Machine-learning estimates, not calculations

1. Fm-3m Rb2PtCl6(111) on P3121 BiPO4(0001): ML-estimated r²SCAN+rVV10 work of separation 0.4 J/m²
2. Cu(100) (Fm-3m)/Ni₂In₃(0001) (P-3m1) stack: ML-estimated r²SCAN+rVV10 work of separation 2.32 J/m²
3. Tl(0001) coating on CaWO₄(112): ML-estimated r²SCAN+rVV10 (remark: this method failed a lab check: a work of adhesion's change between two substrates) work of separation 0.44 J/m²
4. Cu₁₅Si₄(110) (I-43d)/NdPt₂(110) (Fd-3m) stack: ML-estimated r²SCAN+rVV10 work of separation 3.08 J/m²